These calculated values have been blurred a little, so none is exact

Ag$_{i}$ migration in hexagonal boron nitride (charge state 0, unpaired electrons: 1) was studied in approximate r2SCAN, where its E$_{mig}$ within the (0 0 1) plane equals 0.4 eV.

Within approximate HSE06, Au$_{i}$ migration in corundum aluminum(III) oxide (charge state -1) (remark: In r2SCAN a form with the displaced host atom further from the guest, or the host further rearranged, lies up to 0.1 eV below the lowest compact form) is found to have a 3D migration barrier of 1.06 eV.

H migration by the interstitial mechanism in Sc2O3 (Ia-3) (bixbyite, charge -1) was studied in approximate HSE06, where its 3D migration barrier equals 1.6 eV.

Within approximate r2SCAN, Ag$_{i}$ migration in orthorhombic disilicon dinitride oxide (charge state 0, unpaired electrons: 1) is found to have a ΔE$_m$ ([0 0 1] direction) of 0.34 eV.